# Surrogate-model predictions for real and hypothetical materials (not calculations)

[ML-r2SCAN] orthorhombic Zn5Rh6Mo(010) slab in Cmmm, no. 65: vacuum work function = 4.7 eV
[ML-r2SCAN] Zr6Rh5Mn in R32: estimated bandgap energy = 0.0 eV
[ML-HSE06 with spin–orbit coupling] ZnS1−xTex (x = 0.625)/GaAs1−xSbx (x = 0.9375) heterostructure, coherently strained to (001)-oriented GaSb (remark: this method failed a lab check): barrier height for holes going from ZnS0.375Te0.625 to GaAs0.0625Sb0.9375 = -0.8 eV
[ML-r2SCAN+rVV10] Pr3RhTe4 in Pmn21, temperature: 300: lattice contribution to the thermal conductivity at 300 K (directional average, single isotope per element, r2SCAN + BTE) = 1.1 W/(m K)
[ML-r2SCAN+rVV10] orthorhombic BaBr2(001)/hexagonal WC(10-10), lattice match 2 (remark: this method failed a lab check): ideal work of separation = 0.4 J m⁻²
[ML-r2SCAN] tetragonal TmBPd6(100) slab in I4mm, no. 107: vacuum work function = 4.4 eV
[ML-r2SCAN] gold in copper at 500 K: free energy change per solute atom on segregation from the bulk to grain boundaries = -0.3 eV
[ML-r2SCAN] MgGe2O5 in C2/c, (100) surface, from the bulk band edges: valence band maximum below the vacuum level = 7.5 eV
[ML-r2SCAN with HSE06 band edges] tetragonal CrCaSb in P4/nmm, no. 129, Ca vacancy defect, defect formation energy minimized over growth conditions (remark: further charges may be stable): ΔH_f (E_F = E_VBM + E_g/2) = 0.8 eV
[ML-r2SCAN+rVV10] a-Hf–Al–O–N (24.9 at.% Hf, 13.4 at.% Al, 45 at.% O and 16.6 at.% N) (remark: a learned potential made the glass): formation energy = -3.0 eV per atom
[ML-r2SCAN+rVV10 with HSE06 band edges] Tl(0001) on a Ga2O3(010) (β-gallia structure) substrate: n-type barrier height = 1.2 eV
[an ML model of a dielectric-dependent hybrid with spin–orbit coupling] PbTixGe1−xO3 (x = 0.25)/PbTiO3 heterostructure, coherently strained to (001)-oriented CaTiO3 (remark: this method failed a lab check): barrier height for electrons going from PbTi0.25Ge0.75O3 to PbTiO3 = -0.2 eV